Neural-network predictions (not first-principles results).

ML-r²SCAN run on Y2Co3AlSi4 in P-4m2 finished: unscreened plasma frequency = 3.82 eV
ML-r²SCAN run on NbVNi2 in P4/mmm finished: unscreened plasma frequency = 5.48 eV
ML-r²SCAN run on MnNp₃Sr₂H₉Cl₆ in P6₃/mmc, no. 194 finished: unscreened plasma frequency = 0.35 eV
ML-r²SCAN run on Ga₂CuMg in Cmcm, no. 63 finished: unscreened plasma frequency = 6.40 eV
ML-r²SCAN run on Pd3ZnB in R-3m finished: ħω_p (r²SCAN) = 4.24 eV
ML-r²SCAN run on Hf4InC2Te in P-6m2 finished: ħω_p (r²SCAN) = 3.54 eV
ML-r²SCAN run on Ta₂Te₃ in P2₁/m, no. 11 finished: unscreened plasma frequency = 1.68 eV
ML-r²SCAN run on Ga₉Ir₂Er₃ in Immm, no. 71 finished: unscreened plasma frequency = 3.12 eV
ML-r²SCAN run on BaSrCuSi in R3m finished: unscreened plasma frequency = 2.58 eV
ML-r²SCAN run on HgAg₁₇Pt₉ in R3m, no. 160 finished: unscreened plasma frequency = 5.22 eV
ML-r²SCAN run on Y₄Si₃ in I4̄3d, no. 220 finished: unscreened plasma frequency = 0.62 eV
ML-r²SCAN run on Bi₄GaTeSe in C2, no. 5 finished: unscreened plasma frequency = 3.00 eV
ML-r²SCAN run on Ti₈Si₃NiOs₆ in R3̄m, no. 166 finished: unscreened plasma frequency = 1.86 eV
ML-r²SCAN run on RhPt₅IrV in Pbam, no. 55 finished: unscreened plasma frequency = 4.48 eV
ML-r²SCAN, from the Fermi surface run on Sc₉Te₆Rh₂₀ in R3̄, no. 148 finished: direction-averaged plasma frequency = 2.08 eV
ML-r²SCAN run on SnPd₄SrP₂ in P4/mmm, no. 123 finished: unscreened plasma frequency = 4.73 eV